# Neural-network predictions (not calculations)

[ML-r²SCAN+rVV10] InGaGe4Sb2S12 in P312: mean κ_lat at 300 K with no phonon–isotope scattering (r2SCAN phonon BTE) = 2.1 W/(m K)
[ML-r2SCAN] Ca3ScAl5Ni2 in P-3m1, (10-11) surface: surface formation energy = 1.0 J/m^2
[ML-r2SCAN] a-FeMoNbW (atomic ratio Fe:Mo:Nb:W = 61:25:7:7) (remark: a learned potential made the glass): energy of formation ΔEf = 0.3 eV/atom
[ML-r2SCAN] Mo3Pd–a-SiO2 interface (remark: a learned potential made the glass; this method failed a lab check): effective work function = 4.2 eV
[ML-r2SCAN] O6RaSb2 in Cmcm, #63, neutral radium-site vacancy (V_{Ra}), radium chemical potential at its upper limit: E_f = 11.3 eV
[an ML model of a dielectric-dependent hybrid with spin–orbit coupling] BaHf0.25Ti0.75O3/PbHfO3 heterojunction, (001) orientation, at the in-plane lattice constant of KTaO3 (remark: this method failed a lab check): conduction band offset Ec(second layer) − Ec(first layer) = 0.4 eV
[ML-r²SCAN+rVV10] BiInS2Se2Sn in I4/m, #87, neutral indium-site vacancy (V_{In}), indium chemical potential at its upper limit: E_f = 2.9 eV
[ML-r2SCAN] KFeO2 in Fd-3m, (100) surface: surface formation energy = 0.7 J/m^2